Machine-learning estimates, not calculations

A complex of O substituting for N and a Fe interstitial defect (O(N)–Fe(i)) in β-Si3N4 (P63/m) was studied in ML-DFT-HSE06 (remark: shallow levels aren't counted), where its transition level ε(+/2+) measured down from the CBM equals 3.89 eV.

Within estimated DFT-HSE06, a complex of S substituting for Si and an O interstitial defect (S(Si)–O(i)) in 4H-SiC (remark: shallow levels aren't counted) is found to have a transition level ε(0/2+) measured from the VBM of 1.19 eV.